Machine-learning estimates (not simulated directly)

CaMn2Tl3AgBr10 (R-3); ML-r²SCAN+U; me*: 0.83 m₀
Y3NS3 (Pnma); ML-r2SCAN; me*: 0.60 m₀
CsGeInP2 (C2/m); ML-r²SCAN+rVV10; me*: 0.40 m₀
Ba2Mg13Sb3As7 (Cm); ML-r²SCAN+rVV10; me*: 0.47 m₀
Na2Sn3ON2 (Cm); ML-r²SCAN+rVV10; me*: 0.47 m₀
CsRb6Cd2H11 (C2); ML-r2SCAN; me*: 0.82 m₀
KCOF2 (Pnma); ML-r2SCAN; me*: 5.1 m₀
NaTl5Br6 (P63mc); ML-r²SCAN+rVV10; me*: 0.56 m₀
LiMn2O3 (P-1); ML-r²SCAN+U; me*: 1.90 m₀
Ba2Pb2YCu3O8 (P2221); ML-r2SCAN; me*: 0.91 m₀
AgK2AsBr6 (P-1); ML-r²SCAN+rVV10; me*: 0.40 m₀
KTeAsO6 (P1); ML-r2SCAN; me*: 0.60 m₀
Cs2IrSeCl5 (I4mm); ML-r²SCAN+rVV10; me*: 2.52 m₀
Mg2Ga2SeO4 (C2/c); ML-HSE06 with spin-orbit coupling where it matters, over all directions; me*: 0.29 m₀
C4H14F4N2Si (P21/c); ML-r²SCAN+rVV10; me*: 0.95 m₀
FrCsVS3 (C2/m); ML-r²SCAN+rVV10; me*: 4.3 m₀
Rb2N2Te (C2/c); ML-r²SCAN+rVV10; me*: 1.39 m₀
Al2CdCu3SiHO11 (P21/c); ML-r2SCAN; me*: 9.1 m₀
K2LiLaBr6 (P1); ML-r²SCAN+U; me*: 36 m₀
Cs8Al2O7 (P21/c); ML-r²SCAN+U; me*: 0.45 m₀
K2SiS4 (I-42m); ML-r2SCAN; me*: 1.61 m₀
YInSnBr6 (P312); ML-r²SCAN+rVV10; me*: 1.60 m₀
TbCu3Te3 (P-6c2); ML-r²SCAN+rVV10; me*: 0.56 m₀
KLiZnGeAs4 (I-4); ML-r²SCAN+rVV10; me*: 0.38 m₀